MnZn₁₁AgPt₅ (P4/nmm, tetragonal) by ML-r²SCAN => square root of the mean-square Fermi velocity 7.37 ×10⁵ m/s
PrPd₃O₄ (Pm3̄n, cubic) by ML-r²SCAN => square root of the mean-square Fermi velocity 2.70 ×10⁵ m/s
La₂Mg₅Ti₇MnOs (P4mm, tetragonal) by ML-r²SCAN => square root of the mean-square Fermi velocity 2.36 ×10⁵ m/s
Ti₂Rh₆H (Fm3̄m, cubic) by ML-r²SCAN => square root of the mean-square Fermi velocity 5.00 ×10⁵ m/s
Y2IrSn8 (P4/mmm) by ML-r²SCAN => square root of the mean-square Fermi velocity 6.25 ×10⁵ m/s
Ta3Ga3Fe4Ni8 (P6/mmm) by ML-r²SCAN => square root of the mean-square Fermi velocity 1.99 ×10⁵ m/s
Sm₄Y₂In₃Ga₁₈ (C2/m, monoclinic) by ML-r²SCAN => square root of the mean-square Fermi velocity 6.18 ×10⁵ m/s
Ta₃NbGa₂C (Fd3̄m, cubic) by ML-r²SCAN => square root of the mean-square Fermi velocity 3.32 ×10⁵ m/s
Ti2ZnPt2CuIn2 (P-4m2) by ML-r²SCAN => square root of the mean-square Fermi velocity 3.38 ×10⁵ m/s
Sr₃Cu₃Ru₄O₁₄ (P1, triclinic) by ML-r²SCAN => square root of the mean-square Fermi velocity 1.74 ×10⁵ m/s
Cr₅Rh (P1̄, triclinic) by ML-r²SCAN => square root of the mean-square Fermi velocity 2.21 ×10⁵ m/s
Sc₄Sb₂PSe (P2/m, monoclinic) by ML-r²SCAN => square root of the mean-square Fermi velocity 5.96 ×10⁵ m/s